Neural-network predictions for known or invented materials

ML-r²SCAN+rVV10 run on glassy Y–Hf–O (33.9 at.% Y, 5.1 at.% Hf and 61 at.% O) (remark: a learned potential made the glass) finished: ρ = 5.71 g cm⁻³
ML-r²SCAN+rVV10 run on amorphous Si75Ni25 oxynitride with 44% N (remark: a learned potential made the glass) finished: ρ = 3.11 g cm⁻³
ML-r²SCAN+rVV10 run on glassy La–Ti–Nb–O (14.6 at.% La, 13.9 at.% Ti, 6.2 at.% Nb and 65.3 at.% O) (remark: a learned potential made the glass) finished: ρ = 5.19 g cm⁻³
ML-r²SCAN+rVV10 run on glassy TeSe (atomic ratio Te:Se = 58:42) (remark: a learned potential made the glass) finished: ρ = 5.28 g cm⁻³
ML-r²SCAN+rVV10 run on glassy GeTeSe (atomic ratio Ge:Te:Se = 30:51:19) (remark: a learned potential made the glass) finished: ρ = 5.09 g cm⁻³
ML-r²SCAN+rVV10 run on amorphous As63Ta25Zr8In4 oxide (remark: a learned potential made the glass) finished: ρ = 5.20 g cm⁻³
ML-r²SCAN+rVV10 run on amorphous Ni76La24 oxide (remark: a learned potential made the glass) finished: ρ = 6.08 g cm⁻³
ML-DFT (r2SCAN) run on non-crystalline CoCuZr (atomic ratio Co:Cu:Zr = 63:26:11) (remark: a learned potential made the glass) finished: ρ = 8.58 g cm⁻³